Approximate values from a learned model for possibly hypothetical materials

Compound  Space group  Theory  Remark  Highest Γ-point phonon frequency [1/cm]
orthorhombic ErReTe5  C2221  ML-PBE0  without LO-TO splitting  209